Output of a DFT surrogate for possibly hypothetical materials (not first-principles results).

ML-r2SCAN+rVV10 gives PdTe2/monolayer MoSSe (Se side down) an energy per unit area to separate the interface into unrelaxed slabs of 0.30 J/m2.
ML-r2SCAN+rVV10 gives WSi2 (110)/monolayer Bi2Se3 an energy per unit area to separate the interface into unrelaxed slabs of 1.46 J/m2.
ML-r2SCAN+rVV10 gives Ag (100)/monolayer BiOI an energy per unit area to separate the interface into unrelaxed slabs of 0.50 J/m2.
ML-r2SCAN+rVV10 predicts that Sb (0001)/monolayer phosphorene has an energy per unit area to separate the interface into unrelaxed slabs of 0.31 J/m2.